Formula	Space group	Method	Estimated smallest valence-to-conduction band separation at the same k-point [eV]
Sr4La4Mg3ZnAs4O24	Pc	ML-DFT-HSE06	4.94
MgV2O4	I41/amd	ML-r2SCAN+U	1.28
Hg2Bi2Te5	I-43m	ML-DFT-r2SCAN	1.02
KLiBe5As4	C2/c	ML-DFT-r2SCAN	1.38
Ag2SnO2Te	Cmc21	ML-HSE06+D3	0.97
GdMoO4Br	C2/m	ML-DFT-HSE06	3.14
NaTlO2	I41/amd	ML-DFT-r2SCAN	1.12
Ca3Mg3Te2S12	R3	ML-DFT-HSE06	2.14